{"compound": "MnLa2RaS5", "space_group": "I4/mcm, tetragonal", "method": "ML-HSE06", "predicted bandgap energy [eV]": 2.36}
{"compound": "Ag2WO4", "space_group": "Pnnm", "method": "ML-r2SCAN", "electron effective mass m* [m₀]": 0.92}
{"compound": "Fm-3m Au(100) on F-43m GaSb(110)", "method": "ML-r2SCAN+rVV10 with HSE06 band edges", "remark": "this method failed a lab check", "n-type SBH [eV]": 0.50}
{"compound": "1L α-In2Se3 (octahedral In down)/As(0001)", "method": "ML-r2SCAN+rVV10 with HSE06 band edges", "remark": "this method failed a lab check", "n-type SBH [eV]": -0.32}
{"compound": "GaNi8Zr7As8", "space_group": "Pm, monoclinic", "method": "ML-r2SCAN", "predicted bandgap energy [eV]": 0.00}
{"compound": "amorphous Sr46Si34Mg20 oxide", "method": "ML-HSE06", "remark": "a learned potential made the glass", "predicted band gap including tail states [eV]": 5.07}
{"compound": "Ag4O2N2S", "space_group": "Pna21, orthorhombic", "system": "Br replacing S (Br(S))", "method": "ML-PBE0", "remark": "further charges may be stable", "E(-/0) - E_VBM [eV]": 1.18}
{"compound": "ordered Mg0.4375Zn0.0625Hg0.5Se", "space_group": "R3m, rhombohedral", "system": "neutral Hg-site vacancy (V(Hg)), mercury chemical potential at its upper limit", "method": "ML-r2SCAN+rVV10", "defect formation energy [eV]": 1.91}